Estimates, from a fitted model

For each compound: ML-estimated total thermal conductivity [W/(m K)]; ML-estimated hardness [GPa]
CdTe3P | 0.9 1.4
Ca2.958Mn0.003Fe0.099Sc0.88Al1.06Si3O12 | 2.8 9
Cd0.99Be0.01S | 10 1.2
EuAg1.75P1.97Sb0.03 | 1.6 3.1
Er5AlS9 | 1.4 4.3
LiIn2CuS4 | 3.8 2.5
Li2K3TiH4O8 (P21/c) | 1.1 1.9
KRu2As2 (I4/mmm) | 12 4.0
CdH2 | 3.7 1.3
ZnSnP1.17As0.83 | 3.3 5.6
Cu3NbS3.23Se0.77 | 2.9 3.5
CaFPbBiO3 | 1.2 2.9
Dy6Mg(SnSe7)2 | 0.70 3.4
Cs4Hf2As3Cl21 | 0.42 0.74
MgBr (F-43m) | 9 0.9
TiSbRh (F-43m) | 14 6.3
Y2S3F18 | 1.3 1.4
SrTl3H4S2Br5 | 0.40 0.62
Cd3Ge2Te6 | 0.9 1.4
Ho2Zr2O7 | 1.9 13
CuSbSeCl2 | 0.9 1.1
VTeClO4 | 1.6 3.4
K4BaTa2S8 | 0.8 1.4
ordered Cs0.2Na1.8S | 2.3 1.0